The following values are all machine-learning estimates of the named functional's results, rather than calculations or measurements. Some random noise has been added.

If you need the neutral-state binding energy for S occupying one P site paired with the Co_Ga substitutional defect at nearest-neighbour distance in GaP (F-43m), ML-estimated HSE06 gives about 0.60 eV.
Within ML-estimated HSE06, the neutral-state binding energy for a vacancy left by a missing O atom in the first coordination shell of Zr on the Ce sublattice in fluorite CeO2 comes to 0.95 eV.
With exchange and correlation described by ML-estimated HSE06, the pairwise binding energy for the nearest-neighbour pair of a single Zr atom replacing In and a single W atom replacing In in crystalline InGaZnO4, with Ga and Zn ordered in rows (remark: all defects neutral) is -0.7 eV.
This section concerns a single Ni interstitial adjacent to one Ag atom in an interstitial position in bixbyite In2O3 (remark: all defects neutral), whose binding energy in ML-estimated HSE06 is 0.3 eV.
As for Ru substituting for Al with one Zr atom in an interstitial position as its nearest neighbour in zinc-blende AlAs (remark: all defects neutral), the pairwise binding energy with ML-estimated HSE06 comes out at 2.48 eV.
Turning to substitutional Sr on the Ti site and the Fe-on-Ti substitution side by side in rutile TiO2, the ML-estimated HSE06 neutral-pair binding energy amounts to about 0.9 eV.
The ML-estimated HSE06 result for the neutral complex binding energy of Ag occupying one Al site and one Te atom in place of a host O atom side by side in Al2O3 (R-3c) is 3.1 eV.
For a single Cl atom replacing S with an added vanadium atom on top of the layer as its nearest neighbour in monolayer MoS2 (remark: all defects neutral), we find the ML-estimated HSE06 defect-defect binding energy to be 2.4 eV.
For a pair of adjacent defects in La2O3 (P-3m1) comprising Pd at an interstitial site and the Zr interstitial (remark: all defects neutral), ML-estimated HSE06 gives the defect-defect binding energy as about 1.25 eV.
For tetragonal SrTiO3 with an extra Ru atom between lattice sites sitting right next to Co occupying one Sr site, the binding energy (neutral pair relative to its separate neutral parts, positive if bound) expected from ML-estimated HSE06 is 2.84 eV.
Evaluating the complex binding energy (sum of the two neutral formation energies minus that of the neutral pair) for the Au_i defect and the Al_i defect side by side in ZnS (F-43m) with ML-estimated HSE06 gives 2.4 eV.
For the binding energy (separated minus paired, all defects neutral) for Nb at an interstitial site in the first coordination shell of the N-on-O substitution in bixbyite Y2O3, the ML-estimated HSE06 value is 4.8 eV.
At the ML-estimated HSE06 level, the neutral complex binding energy for a defect pair in orthorhombic Si2N2O with Zr at an interstitial site next to Y substituting for Si is 6.1 eV.
Note on substitutional C on the Se site adjacent to Br occupying one Se site in monolayer MoSe2: binding energy (cost of moving the two defects far apart, all species neutral) with ML-estimated HSE06 is 1.56 eV.
